This document contains no calculations or measurements, only machine-learned estimates of what each named method would give. Some random noise has been added.

For reference, the ML-r2SCAN segregation energy (best interface site versus semiconductor bulk, negative values favour pile-up) for an interstitial B atom at the plane of contact between TiIr3 and Si(001) (remark: an idealized interface) is about -3.15 eV.
Within ML-r2SCAN, the minimum segregation energy (interface minus semiconductor interior, at the most favourable site) for the Ga-on-Si substitution at the junction of Rh2Ge and Si(001) (remark: an idealized interface) comes to -0.61 eV.
The ML-r2SCAN segregation energy (final minus initial energy as the dopant leaves the semiconductor interior for the best interface site) for the Na/Si(001) interface with an interstitial Zn atom (remark: an idealized interface) is -1.6 eV.
The energy of segregation (dopant at the optimal interface site minus dopant in the semiconductor) for interstitial Ta at the interface that Ge(001) forms with CoSi (FeSi type) (remark: an idealized interface), according to ML-r2SCAN, is -3.3 eV.
We consider Te on a host lattice site at the junction of Pt2Ge and Si(111) (remark: an idealized interface), for which the ML-r2SCAN best-site segregation energy (interface minus semiconductor interior) is -1.9 eV.
